Estimated by a model fitted to DFT

Task: estimate the surrogate DFT-HSE06 result for Br replacing O adjacent to Na replacing Ga in beta-Ga2O3.
Answer: binding energy (positive if they attract) (Fermi level at the conduction band's bottom) 1.25 eV